# Surrogate-model predictions for possibly hypothetical materials

Cd(0001) on Pt2Si(100) (ThH2 structure) / ML-r2SCAN+rVV10 (remark: this method failed a lab check) / separation work: 1.94 J m-2